Estimates from a network trained on simulations (not calculations)

Calculations on the In₀.₅Ga₀.₅As₀.₈₁₂₅P₀.₁₈₇₅/Al₀.₈₁₂₅Ga₀.₁₈₇₅As₀.₄₃₇₅Sb₀.₅₆₂₅ heterojunction (substrate: InP(001)) with ML-HSE06 + spin-orbit coupling (remark: this method failed a lab check) yield a conduction band offset of Al₀.₈₁₂₅Ga₀.₁₈₇₅As₀.₄₃₇₅Sb₀.₅₆₂₅ with respect to In₀.₅Ga₀.₅As₀.₈₁₂₅P₀.₁₈₇₅ of 0.86 eV.
Calculations on Ti(10-10) (P6₃/mmc) on a NaErS₂(10-14) (R-3m) substrate, coincidence cell 2 with ML-r2SCAN+rVV10 with HSE06 band edges (remark: this method failed a lab check; 4f levels left out) yield an n-type Schottky barrier of 0.39 eV.
Calculations on Si₀.₆₂Nb₀.₃₈O₁.₂₁₁N₀.₆₅₂ glass with ML-r2SCAN with HSE06's shift (remark: a learned potential made the glass; this method failed a lab check) yield an estimated optical gap E_opt from Tauc extrapolation of 3.42 eV.
Calculations on the (010) surface plane of Ag₂GeTe₃ (space group Cmc2₁) (from the bulk band edges) with ML-hybrid DFT (HSE06) yield an ionization potential (IP) of 5.21 eV.